Provenance: each value below was estimated by a machine-learned model emulating the named method, and none was calculated or measured. Some random noise has been added.

Note on the zinc–barium complex (ZnGe–BaGe) in Ge: binding energy (positive if they attract) (between neutral defects) with estimated HSE06 hybrid DFT is 1.4 eV.
If you need the E_b (energy cost of separating the pair) for neutral defects for a Ta–P defect pair (Ta_{i}–P_{Ge}) in zinc-blende Si0.5Ge0.5 (an ordered alloy), estimated HSE06 hybrid DFT gives about 0.8 eV.
In the estimated HSE06 hybrid DFT description of Bi on Si's site next to Pd on Si's site in zinc-blende SiGe (F-43m, an ordered alloy), the pairing energy for neutral defects (energy released on pairing) is 0.9 eV.
In this work, the interstitial trapping energy for F at an interstitial site trapped by the Si3V cluster in diamond-cubic Ge (Fd-3m) (remark: all defects neutral) at the estimated HSE06 hybrid DFT level is 2.05 eV.
